Output of a DFT surrogate:

Al3 H1 O5 (space group P1, No. 1) / ML-r²SCAN / αV/3 at 300 K: 6.3 ×10⁻⁶ K⁻¹
intermetallic BaRh2AuSn (space group I4mm, No. 107) / ML-r²SCAN / estimated energy band gap: 0.00 eV
Ca3 Co1 Fe2 O3 S3 (space group P6_3mc, No. 186) / ML-r²SCAN / estimated energy band gap: 0.56 eV
non-crystalline W-O-N (N/(N+O) = 0.49) / ML-r2SCAN+rVV10 (remark: a learned potential made the glass) / energy of formation: -1.38 eV per atom
Sc4Sn3O12 (space group P-1), O vacancy / ML-r2SCAN with HSE06 band edges (remark: further charges may be stable) / (+/0) thermodynamic transition level above the valence band edge: 3.08 eV
palladium thallium sulfide Pd5TlS (space group P4/mmm, No. 123) / ML-GGA-PBEsol / estimated energy band gap: 0.00 eV
K0.5Ag0.5NbO3/SrHf0.25Ge0.75O3 heterojunction, pseudomorphic on NdScO3(001) / an ML model of a dielectric-dependent hybrid+SOC (remark: this method failed a lab check) / valence band offset Ev(K0.5Ag0.5NbO3) − Ev(SrHf0.25Ge0.75O3): 0.30 eV
P-3m1 SrMg2N2(0001) on C2/m Y2Si2O7(110) / ML-r2SCAN+rVV10 with HSE06 band edges / valence band offset Ev(SrMg2N2) − Ev(Y2Si2O7): 3.20 eV